Wherever a method is named below, the value is a machine-learned estimate of what it would give, not a calculation or measurement. Some random noise has been added.

According to ML-predicted HSE06, the capture energy (drop in energy on adding one neutral interstitial to the neutral cluster) for an interstitial H atom bound to the vacancy-centred Te4V cluster in Si (Fd-3m) equals 0.7 eV.
The value we adopt for the ML-predicted r2SCAN bulk-to-interface segregation energy of the Al_Si substitutional defect at the boundary between SiGe(001) and a film of Mg (hcp) (remark: an idealized interface) is about -1.2 eV.
The predicted best-site segregation energy for Ru at an interstitial site at the interface between WGe2 and Si(001) (remark: an idealized interface), using ML-predicted r2SCAN, is -1.6 eV.
The value we adopt for the ML-predicted HSE06 binding energy (separated minus paired, all defects neutral) of the P_O substitutional defect and the H_i defect on neighbouring sites in SiO2 (P3221) is about 4.5 eV.
Result for an interstitial Mn atom attached to the vacancy-centred AlV cluster in germanium, ML-predicted HSE06 level, trap binding energy (last interstitial only, all species neutral, positive if trapped): 2.9 eV.
